# Learned estimates of DFT results for known or invented materials

Q: What does ML-r2SCAN meta-GGA give for Zn₂SeO (P-4m2, #115)?
A: The average linear thermal expansion coefficient at room temperature is 7 ppm/K.

Task: estimate the ML-HSE06 hybrid DFT result for nitrogen on the oxygen site in Li₅TaO₅ (C2/m, #12) (remark: further charges may be stable).
Answer: ε(0/-) − E_v 1.7 eV

Task: estimate the ML-r2SCAN meta-GGA result for an amorphous SiO₂–HfO₂ dielectric stack whose B–La–O interlayer contains 10.9×10¹⁴ cations per square centimetre (50% B and 50% La) (remark: a learned potential made the glass; this method failed a lab check; the HfO2 is largely crystalline).
Answer: V_th shift -0.47 V

Q: What does ML-r2SCAN meta-GGA give for (Ti,Rb)O_x-inserted amorphous SiO₂/HfO₂ (inserted cations: 75% Ti, 25% Rb) (remark: a learned potential made the glass; this method failed a lab check; the HfO2 is largely crystalline)?
A: The V_th shift is -0.69 V.